Estimates for ideal, clean interfaces

At the ML-predicted r²SCAN+rVV10 level, Cmcm TiSi2(001) on Fm-3m Rh(100) shows a work of separation of 5.1 J/m².

According to ML-predicted r²SCAN+rVV10, MoB (001) on a Ni3P (100) substrate has a work of separation of 3.73 J/m².

According to ML-predicted r²SCAN+rVV10, PdAs2 (100) on a LaRh (010) substrate has a work of separation of 2.05 J/m².

According to ML-predicted r²SCAN+rVV10, CuAl2 (101) on a KO (111) substrate (remark: this method failed a lab check: work of separation) has a work of separation of 0.48 J/m².

According to ML-predicted r²SCAN+rVV10, Co2FeGa (100) on a CuAu (001) substrate has a work of separation of 4.52 J/m².

According to ML-predicted r²SCAN+rVV10, GdInO3 (11-20) on a CaTa4O11 (11-20) substrate has a work of separation of 2.59 J/m².

According to ML-predicted r²SCAN+rVV10, RbLuSe2 (10-14) on a CoSb3 (110) substrate has a work of separation of 0.71 J/m².

At the ML-predicted r²SCAN+rVV10 level, Ta3B2 (110) on a TiN (100) substrate shows a work of separation of 2.65 J/m².